ML-HSE gives orthorhombic Ca2In10Ga3Sn15 (Cmmm) a predicted band gap Eg of 0.0 eV.
ML-DD-r2SCANH with spin-orbit coupling gives hexagonal LiCaP (P6_3/mmc) a predicted band gap Eg of 2.1 eV.
ML-HSE gives monoclinic In4C4VH12BrF12 (Cm) a predicted band gap Eg of 2.7 eV.
ML-HSE predicts that CsTlGeOSe2 (P-1) has a predicted band gap Eg of 2.8 eV.
ML-HSE gives orthorhombic Al5AgAs4P5Se (Pmn2_1) a predicted band gap Eg of 0.0 eV.
ML-HSE gives monoclinic Ni2O(TaO4) (C2/c) a predicted band gap Eg of 1.5 eV.
an ML model of an optimally tuned hybrid with spin-orbit coupling gives tetragonal BaGeN2 (I-42d) a predicted band gap Eg of 3.9 eV.
ML-HSE gives orthorhombic RbZr2Ti4NbO15 (Pmn2_1) a predicted band gap Eg of 4.2 eV.